Surrogate-model predictions

Calculations on Pt_i migration in β-Si3N4 in P6_3/m (q=+2) with estimated HSE06 yield a migration barrier of 0.72 eV. Calculations on vacancy-assisted diffusion of substitutional phosphorus on magnesium sites in rock salt MgO in Fm-3m (q=-1) with ML-predicted r2SCAN yield a migration barrier of 2.45 eV.